Calculated results with some random noise added

* zinc-blende GaAs (No. 216), diffusion of interstitial sodium, +1 charge state: approximate r²SCAN 3D migration barrier 1.15 eV
* wurtzite ZnO (P63mc), Si on Zn's site next to Sn on Zn's site: approximate HSE binding energy for neutral pair from neutral constituents (positive = bound) 0.07 eV
* 4H-SiC, aluminum on the silicon site adjacent to magnesium on the silicon site: approximate HSE binding energy for E$_{F}$ at midgap (positive = bound) -1.04 eV
* monoclinic HfO$_{2}$ (No. 14), strontium on the hafnium site adjacent to a hydrogen interstitial defect: approximate HSE ε(-1/-3) − E$_{v}$ 4.33 eV
* wurtzite AlN (P63mc), Ca on Al's site next to interstitial H: approximate HSE binding energy for (Ca$_\text{Al}$-H$_\text{i}$)$^{-2}$ formed from Ca$_\text{Al}^{-1}$ + H$_\text{i}^{-1}$ (positive = bound) 0.07 eV
* ZrSiO$_{4}$ (No. 141), hydrogen interstitial defect adjacent to a hydrogen interstitial defect: approximate HSE E$_{c}$ − ε(0/-2) 1.09 eV
* GaN (P63mc), Ca migration by the interstitial mechanism, wurtzite, charge +2: approximate HSE E$_{mig}$ within the (0 0 1) plane 1.3 eV
* anatase TiO$_{2}$, niobium on the titanium site adjacent to a hydrogen interstitial defect: approximate HSE binding energy for (Nb$_\text{Ti}$-H$_\text{i}$)$^{+2}$ formed from Nb$_\text{Ti}^{+1}$ + H$_\text{i}^{+1}$ (positive = bound) -0.11 eV
* argutite (GeO$_{2}$), arsenic on the germanium site adjacent to arsenic on the germanium site: approximate HSE binding energy for (As$_\text{Ge}$-As$_\text{Ge}$)$^{+2}$ formed from As$_\text{Ge}^{+1}$ + As$_\text{Ge}^{+1}$ (positive = bound) -0.36 eV
* monoclinic ZrO$_{2}$ (No. 14), tantalum on the zirconium site adjacent to the oxygen self-interstitial: approximate HSE (remark: Ta_Zr–O_i(-2) is lower with its parts further apart) binding energy for (Ta$_\text{Zr}$-O$_\text{i}$)$^{-2}$ formed from Ta$_\text{Zr}^{0}$ + O$_\text{i}^{-2}$ (positive = bound) 0.3 eV
* hafnium zirconium oxide (HfZrO$_{4}$) (No. 7), lanthanum on the hafnium site adjacent to titanium on the hafnium site, compositionally ordered alloy: approximate HSE ε(-1/-2) − E$_{v}$ 4.3 eV
* hafnon (HfSiO$_{4}$), boron on the silicon site adjacent to phosphorus on the silicon site: approximate HSE binding energy for (B$_\text{Si}$-P$_\text{Si}$)$^{-2}$ formed from B$_\text{Si}^{-1}$ + P$_\text{Si}^{-1}$ (positive = bound) -0.12 eV